Surrogate-model predictions.

| crystal | space group | method | V/N [Å3/atom] |
|---|---|---|---|
| Ag$_{3}$ZnFe$_{4}$O$_{12}$ | R3m | ML-r2SCAN+U | 10.9 |
| InMg2Cr3S8 | R-3m | ML-r2SCAN+rVV10 | 19.7 |
| Dy$_{2}$Co$_{5}$Ir$_{5}$ | P6$_{3}$/m | ML-r2SCAN | 15.2 |
| AlGa2 | R-3m | ML-r2SCAN | 17.9 |
| Sc4GaCSb | Cmcm | ML-r2SCAN | 20.3 |
| BaCa$_{3}$P$_{19}$Pd$_{6}$ | P2$_{1}$/c | ML-r2SCAN | 19.1 |
| NiCdS2 | Pmc21 | ML-HSE06 | 20.5 |
| Ta$_{11}$RuSi$_{24}$ | C2 | ML-r2SCAN | 14.3 |
| Ti$_{11}$Mg$_{4}$ | P2/m | ML-r2SCAN | 18.6 |
| NaGaPH | Cmcm | ML-r2SCAN | 17.9 |
| LiZr2Au3 | P4/mmm | ML-r2SCAN | 18.3 |
| Ca$_{3}$CrO$_{6}$ | I222 | ML-r2SCAN+rVV10 | 13.5 |